# Neural-network predictions for known or invented materials (not first-principles results)

ML-r2SCAN+rVV10 run on tetragonal hafnium zirconium bromide HfZrBr₈ [#119] finished: B0 = 19 GPa
ML-DFT-r2SCAN run on tetragonal Ca₂Ge₃O₈ [#115] finished: B0 = 136 GPa
ML-DFT-r2SCAN run on orthorhombic Co₂CuW intermetallic [#63] finished: B0 = 222 GPa
ML-DFT-r2SCAN run on Y2FeCoP4 [Amm2] finished: B0 = 118 GPa
ML-DFT-r2SCAN run on RbKLi2O2 [C2/m] finished: B0 = 36 GPa
ML-DFT-r2SCAN run on tetragonal Rh₁₀Ir₂Ga₄In₃Mn [#127] finished: B0 = 212 GPa
ML-DFT-r2SCAN run on orthorhombic Re₂Rh₃Os₃Ir₄ intermetallic [#38] finished: B0 = 367 GPa
ML-DFT-r2SCAN run on monoclinic hafnium zirconium aluminum silicide Hf₂Zr₆Al₆Si₁₁ [#6] finished: B0 = 126 GPa